Estimated by a model fitted to DFT

According to estimated r2SCAN+rVV10, tetragonal AgGaSe2(103)/β-Ba2TiO4(010) has a separation work of 0.81 J m-2.
According to estimated r2SCAN+rVV10, Pm-3m ScRh3(111) on Pnma Fe3C(110) has a separation work of 4.35 J m-2.
At the estimated r2SCAN+rVV10 level, cubic ScB12(110)/hcp Tl(0001) shows a separation work of 1.55 J m-2.
At the estimated r2SCAN+rVV10 level, Cu3Au-type PaIr3(100)/L10 MnPt(001) shows a separation work of 6.27 J m-2.
At the estimated r2SCAN+rVV10 level, baddeleyite-type HfO2(−111) covered by K(110) (remark: this method failed a lab check: a work of adhesion's change between two substrates) shows an ideal work of separation (W_sep) of 0.64 J m-2.
At the estimated r2SCAN+rVV10 level, tetragonal MnIr(101)/CsCl-type TmTl(111) shows a separation work of 2.94 J m-2.
According to estimated r2SCAN+rVV10, cubic CuI(111)B/rhombohedral Bi2Se3(0001) has a separation work of 0.24 J m-2.
At the estimated r2SCAN+rVV10 level, cubic TiW(110) [bcc (110)]/rutile RuO2(110) shows a separation work of 5.23 J m-2.
According to estimated r2SCAN+rVV10, α-Mg3Sb2(10-11)/trigonal CaZn2P2(0001) has a separation work of 0.65 J m-2.
According to estimated r2SCAN+rVV10, C2/m NbTe2(20-1) on I4/mcm Ni2B(110) has a separation work of 1.83 J m-2.
At the estimated r2SCAN+rVV10 level, tetragonal RbN3(001)/cubic Li2Te(110) shows a separation work of 0.55 J m-2.
According to estimated r2SCAN+rVV10, cubic Pd3Sn(111)/perovskite GdScO3(110) (remark: this method failed a lab check: work of separation) has a separation work of 1.06 J m-2.
According to estimated r2SCAN+rVV10, rhombohedral RbYS2(10-14)/perovskite LaLuO3(111) has a separation work of 1.04 J m-2.
According to estimated r2SCAN+rVV10, C15 ScNi2(100)/cubic SrPd2(100) has a separation work of 2.86 J m-2.
At the estimated r2SCAN+rVV10 level, cubic ZnSe(110)/cubic SrZrO3(110) shows a separation work of 1.2 J m-2.
At the estimated r2SCAN+rVV10 level, cubic Ir3Ge7(100)/hexagonal WN(10-10) shows a separation work of 1.42 J m-2.
At the estimated r2SCAN+rVV10 level, cubic GaP(100)/rhombohedral LiCoO2(10-14) shows a separation work of 1.16 J m-2.
At the estimated r2SCAN+rVV10 level, P63mc BeO(10-10) on I41/a SrMoO4(101) shows a separation work of 0.69 J m-2.
According to estimated r2SCAN+rVV10, CsCl-type SmRh(110)/triclinic HfZrO4(001) [baddeleyite (001)] (remark: this method failed a lab check: work of separation) has a separation work of 2.1 J m-2.
At the estimated r2SCAN+rVV10 level, orthorhombic BaAg2(011)/hexagonal WC(10-11) shows a separation work of 1.79 J m-2.
According to estimated r2SCAN+rVV10, cubic LaPt2(111)/cubic ScAl3(111) has a separation work of 2.97 J m-2.
According to estimated r2SCAN+rVV10, P63/mmc MoSe2(0001) on Fm-3m KI(100) has a separation work of 0.24 J m-2.
According to estimated r2SCAN+rVV10, Fm-3m TaC(100) on P212121 GeF2(100) (remark: this method failed a lab check: work of separation) has a separation work of 0.87 J m-2.
According to estimated r2SCAN+rVV10, Pm-3m VIr3(100) on Cmcm ScSi(111) has a separation work of 4.68 J m-2.